At the ML-HSE06 level, orthorhombic In4Se3 (120) (Pnnm) (from the bulk band edges) shows an ionization potential of 4.9 eV. According to ML-HSE06, monoclinic SrGa4O7 (10-1) (C2/c) (from the bulk band edges) has an ionization potential of 7.8 eV. According to ML-HSE06, the (010) surface of NaVB2O6 (Cmc21) (from the bulk band edges) has an ionization potential of 8.1 eV. At the ML-r²SCAN level, orthorhombic YVO4 (112) (Cmcm) (from the bulk band edges) shows an ionization potential of 7.8 eV. At the ML-HSE06 level, cubic SbIrS (100) (P213) (from the bulk band edges) shows an ionization potential of 5.8 eV. At the ML-HSE06 level, triclinic Y3AgO6 (100) (P-1) (from the bulk band edges) shows an ionization potential of 6.7 eV. According to ML-r²SCAN, the (10-12) surface of Ba3(BO3)P (P63/mmc) (from the bulk band edges) has an ionization potential of 1.9 eV. At the ML-HSE06 level, cubic Ge6SiO8 (100) (F-43m) (from the bulk band edges) shows an ionization potential of 6.0 eV. At the ML-HSE06 level, the (101) surface of HfTiRh2Sb2 (Pm) (from the bulk band edges) shows an ionization potential of 4.5 eV. At the ML-HSE06 level, monoclinic Ag2MgSnS4 (011) (Pc) (from the bulk band edges) shows an ionization potential of 6.6 eV. At the ML-r²SCAN level, the (100) surface of Ba2ZnWO6 (Fm-3m) (from the bulk band edges) shows an ionization potential of 4.1 eV. According to ML-r²SCAN, monoclinic Ba5Ga6O14 (001) (P21/c) (from the bulk band edges) has an ionization potential of 5.2 eV. At the ML-r2SCAN+rVV10 level, the (0001) surface of CsGdS2 (R-3m) (from the bulk band edges) shows an ionization potential of 1.9 eV. According to ML-r2SCAN+rVV10, the (001) surface of Sr7B4S13 (C2/c) (from the bulk band edges) has an ionization potential of 5.4 eV. According to ML-HSE06, triclinic Cu(SeCN)2 (001) (P-1) (from the bulk band edges) has an ionization potential of 6.6 eV. According to ML-HSE06, the (10-11) surface of Ag3La(CN)6 (P-31m) (from the bulk band edges) has an ionization potential of 7.3 eV. According to ML-HSE06, tetragonal ordered Cd0.8Zn0.2O (130) (I4) (from the bulk band edges) has an ionization potential of 5.6 eV. According to ML-r2SCAN+U, monoclinic KMnF4·H2O (10-1) (C2/c) (from the bulk band edges) has an ionization potential of 6.4 eV. According to ML-r²SCAN, monoclinic Cu2Ce3O8 (110) (C2/m) (from the bulk band edges) has an ionization potential of 5.6 eV. According to ML-r2SCAN+rVV10, monoclinic Ba2SrSb2 (010) (P21/c) (from the bulk band edges) has an ionization potential of 3.2 eV. At the ML-r2SCAN+rVV10 level, orthorhombic RaB4S7 (310) (Pmn21) (from the bulk band edges) shows an ionization potential of 5.6 eV. At the ML-HSE06 level, tetragonal Ga2GeSe (114) (I-42d) (from the bulk band edges) shows an ionization potential of 5.2 eV. According to ML-r²SCAN, tetragonal GaIrTaO6 (110) (P42nm) (from the bulk band edges) has an ionization potential of 6.4 eV. According to ML-r²SCAN, the (10-11) facet of trigonal Ho2O2(CN2) (P-3m1) (from the bulk band edges) (remark: 4f levels left out) has an ionization potential of 6.2 eV. According to ML-HSE06, tetragonal CaMnF4 (110) (I41/a) (from the bulk band edges) has an ionization potential of 7.3 eV. At the ML-r²SCAN level, orthorhombic MgCaSi2O6 (010) (Cmcm) (from the bulk band edges) shows an ionization potential of 6.7 eV. At the ML-HSE06 level, trigonal CoAl5(BO3)6 (20-21) (P321) (from the bulk band edges) shows an ionization potential of 9.2 eV. At the ML-HSE06 level, cubic Ba6TiO8 (111) (Fm-3m) (from the bulk band edges) shows an ionization potential of 2.7 eV. According to ML-HSE06, trigonal BaSrPt2O6 (10-10) (P31m) (from the bulk band edges) has an ionization potential of 5.1 eV. At the ML-r2SCAN+rVV10 level, monoclinic Sr3YSb3 (100) (P21/c) (from the bulk band edges) shows an ionization potential of 4.2 eV. At the ML-r²SCAN level, monoclinic Cu2CdSiSe2O2 (100) (C2) (from the bulk band edges) shows an ionization potential of 4.7 eV. At the ML-r2SCAN+rVV10 level, the (100) surface of AgIn2PSe2 (I-4m2) (from the bulk band edges) shows an ionization potential of 5.3 eV.